Source of all values: a machine-learned model estimating the named method's output, not calculations or measurements. Some random noise has been added.

The table lists the surrogate HSE06 pair binding energy for interstitial Cr in the first coordination shell of interstitial Na in SiGe, ordered as zinc blende (the real alloy is random) (remark: all defects neutral) as 1.0 eV.
In the case of a single N interstitial attached to a cluster of three C substituted next to a vacancy in germanium, the incremental binding energy (separate cluster and interstitial minus the combined complex, all neutral) from surrogate HSE06 is 3.4 eV.
With surrogate HSE06, the pair binding strength (energy by which the neutral pair lies below its separate neutral constituents) for a defect pair in silicon with Li at an interstitial site next to Sc on the Si sublattice is 1.32 eV.
The short answer is that the surrogate HSE06 interstitial binding energy (relative to the existing neutral cluster and a distant neutral interstitial, positive if bound) for an extra Cu atom between lattice sites added to a dopant-vacancy complex of composition Al2V in Si (Fd-3m) is 2.5 eV.
According to surrogate HSE06, the pair stabilization energy (energy saved by combining two neutral defects into a neutral complex) for one Mg atom in place of a host Ge atom as a nearest neighbour of substitutional H on the Ge site in germanium equals about 1.8 eV.
For the nearest-neighbour configuration of Cu at a site normally held by Ge and a vacancy left by a missing Si atom in SiGe (F-43m), we find the surrogate HSE06 association energy (energy released on pairing, with all species neutral) to be 1.17 eV.
In surrogate HSE06, the capture energy (drop in energy on adding one neutral interstitial to the neutral cluster) associated with one Na atom in an interstitial position trapped by the dopant-decorated vacancy AlV in Si is 1.33 eV.
If surrogate HSE06 is used for the complex formed when one Li atom in an interstitial position joins a vacancy decorated with four Se on adjacent substitutional sites in silicon (remark: all defects neutral), the resulting stepwise interstitial binding energy is 1.12 eV.
Note on interstitial Cr immediately neighbouring C occupying one Si site in Si: defect binding energy (pair and separate parts all uncharged, positive means bound) with surrogate HSE06 is 0.18 eV.
Here the interstitial trapping energy for Ta at an interstitial site attached to a complex of one vacancy and one Mg on adjoining lattice sites in germanium (remark: all defects neutral) is given by surrogate HSE06 as about 2.5 eV.
System: one La atom in place of a host Si atom paired with Zr substituting for Si at nearest-neighbour distance in SiGe; functional: surrogate HSE06; pair binding strength (energy by which the neutral pair lies below its separate neutral constituents): about 1.4 eV.
Entry for the complex formed when W at an interstitial site joins a vacant site bordered by four S in substitutional positions in silicon: surrogate HSE06 trapping energy (energy released when the neutral cluster binds one more neutral interstitial) = about 0.2 eV.
